TaNbRu2Ge2 in Pm was studied in ML-r2SCAN shifted to the HSE06 gap, where its birefringence (λ = 589 nm) equals 0.106.
Within ML-r2SCAN, Cs2TiP4O13 in P-1 (at 300 K) is found to have a lattice contribution to the thermal diffusivity of 0.54 mm²/s.
Pd8Ga2Sn in C2/m was studied in ML-r2SCAN, where its interband ε_2 at 2 eV equals 15.4.
Within ML-HSE06, Na3Zn2In3Sb2S11 in C2/m is found to have a predicted minimum vertical gap between the valence and conduction bands of 2.39 eV.
La8Yb2Al8SnO28 in R32 was studied in ML-r2SCAN, where its hole effective mass in the ab plane equals 14.6 m₀.
ZnSe0.75Te0.25/AlP0.8125Sb0.1875 on GaAs(001) was studied in ML-HSE06 + SOC, where its predicted bandgap of ZnSe0.75Te0.25 equals 1.89 eV.
A substitutional Cr impurity at the Mg site in hexagonal perovskite Ba3MgSb2O9 (in the growth that favours it most) was studied in ML-r2SCAN with HSE06 band edges (remark: further charges may be stable), where its E_form at the VBM (q = +2) equals -3.67 eV.
In2WO4 in C2 was studied in ML-r2SCAN+rVV10, where its predicted minimum vertical gap between the valence and conduction bands equals 1.60 eV.
ScWSb in F-43m was studied in ML-r2SCAN, where its elastic constant C11 equals 194 GPa.
Within ML-r2SCAN+rVV10, Si2Ge3Se10 in P-3 is found to have an E_coh per atom of 3.60 eV per atom.
Within ML-r2SCAN+rVV10, P-62m Pd2Si(10-10) on Pm-3m TaIr3(100), fit 3 is found to have a smallest cross-interface atomic separation of 2.42 Å.
Within ML-r2SCAN, Bi2ZnZrO6 in R3 is found to have a F_vib(50 K) of 51.6 meV/atom.